Surrogate-model predictions for materials that may not exist

ML-r²SCAN run on NaCaPbGaSe4 (space group Imma) finished: modulus of rigidity = 25.7 GPa
ML-r²SCAN run on BaPt7P2 (space group I4/mmm) finished: modulus of rigidity = 38.0 GPa
ML-r²SCAN run on MgNiMnO6 (space group P-31c) finished: modulus of rigidity = 90 GPa
ML-r²SCAN run on Ge2CrIr3 (space group R-3m) finished: modulus of rigidity = 92 GPa
ML-r²SCAN run on Sc5Al2Hf (space group I4/mcm) finished: modulus of rigidity = 38.6 GPa
ML-r²SCAN run on ZnPtTeO6 (space group P42nm) finished: modulus of rigidity = 83 GPa
ML-r²SCAN run on Ca3ScAlSn3 (space group P-43m) finished: modulus of rigidity = 25.3 GPa
ML-r²SCAN run on CuGeS3 (space group R-3) finished: modulus of rigidity = 13.4 GPa